Machine-learning estimates, not calculations

At the ML-predicted HSE06 level, a nearest-neighbor pair of Hf on the Al site and a Ca atom occupying an Al site in θ-Al2O3 (remark: shallow levels aren't counted) shows a +1/0 thermodynamic level (from VBM) of 0.49 eV.
According to surrogate HSE06, the Al_In-Mn_In pair in In0.5Ga0.5As, with In and Ga in alternate (001) planes (the real alloy is mostly random) has a binding energy, neutral complex from neutral partners of -0.03 eV.
At the ML-estimated HSE06 level, a complex of B replacing a Si atom and a P atom occupying an O site in zircon, ZrSiO4 shows a pair binding energy at total charge +4 of 4.44 eV.
According to surrogate HSE06, molybdenum hopping via vacancies in Ga2O3 (space group C2/m) (β-phase, on Ga's site, paired with a vacancy of Ga, charge 0) has a rate-limiting migration barrier of 2.87 eV.
According to surrogate DFT (r2SCAN), vanadium interstitial migration in 4H-SiC (space group P6$_3$mc) (-1 charge state) has a migration barrier of 2.8 eV.
At the ML-predicted r2SCAN level, vacancy-assisted Br on O sites (with V_O) with charge +1 in HfSiO4 (zircon-type) shows a rate-limiting migration barrier of 4.16 eV.
According to ML-HSE06, an extra, interstitial Mg atom beside C at an O site in rock-salt MgO has a binding energy associated with C_O(+2) + Mg_i(+2) → C_O–Mg_i(+4) of -0.81 eV.
According to ML-estimated HSE06, the nearest-neighbour configuration of Sr occupying one Si site and one O atom in place of a host N atom in β-Si3N4 (remark: shallow levels aren't counted) has a ε(0/-1) referenced to the valence band edge of 1.4 eV.